Approximate values from a learned model for materials that may not exist (not simulated directly):

When BiAl0.5Sc0.5O3/Sr0.5Ca0.5Sn0.25Ti0.75O3 on LaGa0.5Y0.5O3(001) is calculated with an ML model of a dielectric-dependent hybrid + spin-orbit coupling (remark: this method failed a lab check), the conduction band step from BiAl₀.₅Sc₀.₅O₃ to Sr₀.₅Ca₀.₅Sn₀.₂₅Ti₀.₇₅O₃ is -0.16 eV. When Cu1 F1 O1 [R3̄m] is calculated with ML-r²SCAN+U, the effective hole mass is 3.3 m_e. We ran ML-r²SCAN+rVV10 on NaI(100) with a Li₂PdO₂(001) overlayer (remark: this method failed a lab check) and found that its interface separation energy is 0.39 J/m^2. We ran ML-r²SCAN on Be2 Mg1 Te3 [Cc] and found that its electronic part of the relative permittivity at the r²SCAN level is 6.29. We ran ML-r²SCAN+rVV10 on Hf₀.₅₂Sr₀.₄₈O₀.₇₉N₀.₄₉ glass (remark: a learned potential made the glass) and found that its formation energy relative to the pure elements is -2.68 eV per atom. We ran ML-HSE06 on Dy1 In1 N4 Zr5 [Amm2] (remark: 4f levels left out) and found that its estimated bandgap is 0.00 eV. We ran ML-r²SCAN+rVV10 on C₇H₄BrS [P2₁/c] and found that its effective mass of electrons is 3.6 m_e. We ran ML-HSE06 on K28HgZn7P14 [R3] and found that its estimated bandgap is 1.67 eV. We ran ML-r²SCAN on Al and Tl on each other's sites in Tl3AlP4 [I-42m] (charge: 0) and found that its formation energy of a pair of neighbouring anti-site defects is -0.05 eV. When Ba2 H6 Mg1 [Fm3̄m] is calculated with ML-r²SCAN+rVV10, the estimated bandgap is 2.98 eV. When Pt3In on AlN(000-1) is calculated with ML-r²SCAN with HSE06 band edges (remark: this method failed a lab check), the n-type Schottky barrier is 3.75 eV. We ran ML-HSE06 on Nb on Mo's site in Sc2MoN4 [P21212] (remark: further charges may be stable) and found that its E(0/-) - E_VBM is 0.24 eV. When Bi₂MgO₆(110) with a MnIr(110) overlayer is calculated with ML-r²SCAN+rVV10 with HSE06 band edges (remark: this method failed a lab check), the n-type Schottky barrier is -0.97 eV. When Al1 B1 O3 [R3̄c] is calculated with ML-r²SCAN, quasi-harmonic to first order, the r²SCAN orientation-averaged coefficient of linear thermal expansion at 300 K is 5.3 ppm/K. We ran ML-r²SCAN on the (001) surface of Ag47TlS24 [Amm2] and found that its E_surf is 0.26 J/m^2. When PtTe₂ monolayer/TaS₂ is calculated with ML-r²SCAN+rVV10 with HSE06 band edges (remark: this method failed a lab check), the n-type Schottky barrier is 1.05 eV. We ran ML-r²SCAN on As3 Hf1 O12 Ta1 [R3c] and found that its effective hole mass is 7.5 m_e. We ran an ML model of the study of a defect (r²SCAN, against HSE06's band edges) on a substitutional As atom in Ge [Fd3̄m] (remark: further charges may be stable) and found that its E_f(defect) at E_F = (E_V + E_C)/2 for the most favorable chemical potentials is 0.41 eV. When Sb₅₃S₄₇ glass is calculated with ML-r²SCAN+rVV10 (remark: a learned potential made the glass), the formation energy relative to the pure elements is -0.11 eV per atom. We ran ML-r²SCAN+rVV10 on Ca3BiAs [P21/c] and found that its effective hole mass is 0.76 m_e. When a Cr(110)/ZnWO₄(010) (wolframite structure) stack is calculated with ML-r²SCAN+rVV10 (remark: this method failed a lab check), the work of interfacial separation per unit area is 1.83 J/m^2. When a Sr antisite on the Te site in Ca1 Sr4 Te5 [I4/mmm] (in the growth that favours it most) is calculated with ML-r²SCAN with HSE06 band edges (remark: further charges may be stable), the formation energy ΔE_f with the Fermi level at the center of the bandgap is 1.74 eV. We ran ML-r²SCAN on the (101) surface plane of Pt4 Sn5 Te5 [Imm2] and found that its E_surf is 0.62 J/m^2. When a Sn-for-In substitution in Ruddlesden–Popper BaLa₂In₂O₇ (in the growth that favours it most) is calculated with ML-r²SCAN with HSE06 band edges (remark: further charges may be stable), the formation energy ΔE_f with the Fermi level at the center of the bandgap is -0.36 eV.